Estimates, from a fitted model

# ML-estimated C_12 [GPa]; ML-estimated Debye temperature θ_D [K]; ML-estimated total thermal conductivity [W/(m K)]
K3Cd3BiSbF17 = 30.2, 250, 0.9
MgSr3As2O9 = 61, 446, 2.3
Pb3FeTe2O9 = 33.6, 249, 1.1
Rb3SnBr7 = 8.1, 120, 0.47
In3Ga5As8 = 46.1, 289, 9
Pb3MgTa2O9 = 80, 327, 1.5
indium(III) chloride = 9.8, 166, 1.7
Eu2DySn2IO8 = 77, 334, 3.0
Nd2Sn2S7 = 49.4, 293, 1.1
Fe2.925Ca0.081Mg0.069Al1.71Ga0.19Si3O12 = 112, 704, 4.0
Sr0.0607Ca0.0203Mg0.069Sc2.925Al1.9Si3O12 = 114, 760, 6.3
Ta3Bi7 = 51, 172, 6.7
ScAl1.91Cr0.09 = 45.8, 517, 17
Zn0.592Sr0.148Fe0.18Mg0.08Al1.99O4 = 151, 735, 5.5
Fe0.9977Mg0.0023 = 134, 469, 90
Ca5Pt6O17 = 115, 390, 7.6
InS4Y = 39.4, 287, 1.3
MnSnSb2 (space group #225) = 27.2, 213, 12
Cr0.93Fe0.07 (space group #229) = 79, 611, 20
CaTa2 = 67, 223, 18
Pb3FeNb2O9 = 83, 325, 1.3
Dy2MnGa12 = 48.9, 301, 18
Cu0.95Au0.05 = 123, 328, 270
Os3Li = 170, 359, 42